However they are worded, all statements below give machine-learned estimates of the named method's results, not calculations or measurements. Some random noise has been added.

As for Si (Fd-3m) containing an extra Al atom between lattice sites attached to a dopant-vacancy complex of composition Ga3V (remark: all defects neutral), the incremental interstitial binding energy with estimated HSE06 comes out at 3.5 eV.
For the defect-pair binding energy (all species neutral, positive for attraction) for a pair of adjacent defects in SiGe comprising one Sb atom in place of a host Ge atom and Ni occupying one Si site, the estimated HSE06 value is 1.74 eV.
The table lists the estimated r2SCAN interfacial dopant segregation energy for Sn on a host lattice site in the interfacial region of CaGe/Si(001) (remark: an idealized interface) as -0.6 eV.
At the estimated HSE06 level, the capture energy (drop in energy on adding one neutral interstitial to the neutral cluster) for the complex formed when W at an interstitial site joins the dopant-decorated vacancy Sb2V in silicon is about 2.7 eV.
Next is the Sb(0001)/Zr-ended aluminium diboride-type ZrB2(0001) interface with an amount of B equivalent to 1.71 ML (remark: not checked against measurements), where estimated r2SCAN puts the work of separation (relaxed separated slabs minus the joined interface, per unit area, with the impurity on its preferred side) at 1.15 J/m².
The estimated r2SCAN prediction for the relaxed work of separation of a layer of TiN(001) on a substrate of TiB(210) (FeB structure) with an amount of B equivalent to 0.44 ML sandwiched between them (remark: not checked against measurements) is 1.2 J/m².
Estimated pair stabilization energy (energy saved by combining two neutral defects into a neutral complex) for a pair of adjacent defects in MgO comprising F on the O sublattice and the Cu-on-Mg substitution (estimated HSE06): 5.57 eV.
The table lists the estimated HSE06 total binding energy (fully separated minus clustered, neutral charge states throughout) for a monovacancy with one Sn and one Zn substituted in its first shell in germanium as about 1.6 eV.
With exchange and correlation described by estimated r2SCAN, the relaxed separation work for In(101) in contact with sinoite-type Si2N2O(010) across an interface containing S impurities at 1.4e15 cm⁻² (remark: not checked against measurements) is 0.61 J/m2.
The estimated r2SCAN result for the interfacial dopant segregation energy of a single Mn interstitial at the boundary between Ge(111) and a film of Ca5Au3 (remark: an idealized interface) is -0.9 eV.
The table lists the estimated HSE06 binding energy (separated minus paired, all defects neutral) for SiGe containing the W_Ge substitutional defect and the B_Ge substitutional defect as nearest neighbours as 0.0 eV.
Note on a single Ag interstitial at the boundary between SiGe(001) and a film of Sr5Si3 (remark: an idealized interface): interfacial dopant segregation energy with estimated r2SCAN is about -2.61 eV.
Based on estimated r2SCAN+rVV10, the relaxed separation work (lower of the values for leaving the impurity on the film or on the substrate) for the Cu(111)/B-ended rhenium diboride-type ReB2(0001) interface with 0.44 ML of Ti (remark: this method has passed no lab check, and failed one on pairs that react) is estimated at 3.3 J/m².
